crystal, space group, system, theory, valence band maximum below the vacuum level [eV]
(011)-oriented GeSe₂ surface, Ibam, from the bulk band edges, ML-DFT-HSE06, 6.36